At the ML-DFT-r2SCAN level, the Sc-Fe-Ta compound Sc₂Fe₂Ta in P6₃/mmc shows an average volume per atom of 17 A^3/atom.